Ta3O7F (Pmmn), (011) surface / ML-r2SCAN / ionization energy: 7.68 eV
Fm-3m Cs2PbCl6(111) on R-3c Al2O3(01-12), fit 2 / ML-r2SCAN+rVV10 with HSE06 band edges / valence band lineup (Cs$_2$PbCl$_6$ measured from Al$_2$O$_3$): -0.19 eV
a-Ge$_{37}$Sb$_{33}$Te$_{25}$Se$_5$ / ML-r2SCAN+rVV10 (remark: a learned potential made the glass) / energy of formation: 0.09 eV per atom
amorphous 87.6SiO$_2$-12.4Y$_2$O$_3$ (mol%) / ML-r2SCAN (remark: a learned potential made the glass) / ΔE$_f$: -3.09 eV per atom
CdZnTe$_2$(001) contacted by W$_2$B / ML-r2SCAN / specific interfacial energy: 2.08 J m-2
CaMg$_2$Si$_2$Sr (P$\bar{3}$m1, #164) / ML-HSE06 / estimated E$_g$: 0.03 eV
Fe$_5$Li$_3$Na$_2$O$_{10}$ (Pmmn, #59) / ML-r2SCAN+U / estimated E$_g$: 2.06 eV
β-Al1.5In0.5O3/β-Al0.5In0.25Ga1.25O3 on β-Al0.25Ga1.75O3(010) / an ML model of a dielectric-dependent hybrid + SOC (remark: this method failed a lab check) / conduction band lineup (β-Al$_{0.5}$In$_{0.25}$Ga$_{1.25}$O$_3$ measured from β-Al$_{1.5}$In$_{0.5}$O$_3$): -0.58 eV
Ni3In2Ga (P6/mmm) / ML-r2SCAN / ΔE$_f$: -0.23 eV per atom
VPt3 on N-terminated diamond(001) / ML-r2SCAN with HSE06 band edges (remark: this method failed a lab check) / n-SBH: 3.35 eV
ordered Mg$_{0.5}$Hg$_{0.5}$F$_2$ (P2$_1$/c, #14) / ML-r2SCAN / r2SCAN electronic dielectric constant: 2.60
amorphous 51HfO$_2$-44.8MgO-4.2Nb$_2$O$_5$ (mol%) / ML-r2SCAN with HSE06's shift (remark: a learned potential made the glass; this method failed a lab check) / estimated E$_{Tauc}$: 4.68 eV
Ga (P6$_3$/mmc, #194), Rh at infinite dilution / ML-r2SCAN / enthalpy of solution from the pure element: -1.20 eV
amorphous 43.4Ga$_2$O$_3$-20.5In$_2$O$_3$-36.1ZnO (mol%) / ML-r2SCAN+rVV10 (remark: a learned potential made the glass) / modulus of elasticity in tension: 107 GPa
BaO$_3$Zr (I4/mcm, #140), zirconium-site niobium / ML-HSE06 (remark: further charges may be stable) / (1+/0) donor level above the valence band: 3.85 eV
NaYP2S6 (I41/a), S on Y's site, in the growth that favours it most / ML-r2SCAN+rVV10 with HSE06 band edges (remark: further charges may be stable) / formation energy for E$_F$ in the middle of the band gap: 1.17 eV
Na$_5$P$_4$SrTa (Cc, #9) / ML-r2SCAN / modulus of rigidity: 19.5 GPa
GaAs(001) contacted by YIr / ML-r2SCAN / specific interfacial energy: -0.24 J m-2
Bi$_2$CaTh (P4/mmm, #123) / ML-r2SCAN / ω$_p$: 2.99 eV
As$_2$CaLa$_6$Se$_3$ (C2/m, #12) / ML-r2SCAN+rVV10 / bulk modulus B$_0$: 62 GPa
Si$_{0.65625}$Ge$_{0.21875}$Sn$_{0.125}$–In$_{0.1875}$Ga$_{0.8125}$As$_{0.625}$P$_{0.375}$ heterointerface on a (110) InP substrate / ML-HSE06 + SOC (remark: this method failed a lab check) / valence band lineup (Si$_{0.65625}$Ge$_{0.21875}$Sn$_{0.125}$ measured from In$_{0.1875}$Ga$_{0.8125}$As$_{0.625}$P$_{0.375}$): 0.30 eV
PtRu$_5$V$_6$ (Immm, #71), (123) surface plane / ML-BEEF-vdW, on RPBE's structures / BEEF-vdW-computed energy of adsorption for OH: -1.45 eV
amorphous Al60Ta35Si5 oxide / ML-HSE06 (remark: a learned potential made the glass) / estimated E$_{gap}$ (incl. tail states): 4.98 eV
Ag$_8$AlSn$_2$ (P$\bar{1}$, #2) / ML-r2SCAN (remark: without LO-TO splitting) / highest phonon wavenumber at q = 0 (without LO–TO splitting): 208 1/cm